# ML estimates for possibly hypothetical materials (not simulated directly)

Formula, Symmetry, Case, Method, Remark, Result
Ir3PtFe2, P4/mmm, -, ML-r2SCAN, -, enthalpy of formation -0.09 eV atom⁻¹
Pt, -, Ba at infinite dilution, ML-r2SCAN, -, dissolution energy from the elemental solute 1.43 eV
Sr2CdAsP, Cmc21, at 300 K, ML-r²SCAN+rVV10, -, monoisotopic lattice thermal conductivity 2.24 W m⁻¹ K⁻¹
NdY2Al3O9(100) surface, Pnma, -, ML-RPBE, -, energy of adsorption of COOH (GGA-RPBE) 0.02 eV
MoC(10−11) (tungsten carbide type) covered by Ag(111), -, -, ML-r²SCAN+rVV10, this method failed a lab check, work of interfacial separation per unit area 2.33 J m-2
WRu3Ir3(11-20) surface, P63/m, -, ML-r2SCAN, -, vacuum work function 4.65 eV
ZrPdAl, P-62m, -, ML-r2SCAN, -, intraband plasma frequency 2.90 eV
MoPt2Si3 contact on ZnO(10-10), -, -, ML-r2SCAN, -, specific interfacial energy 0.14 J m-2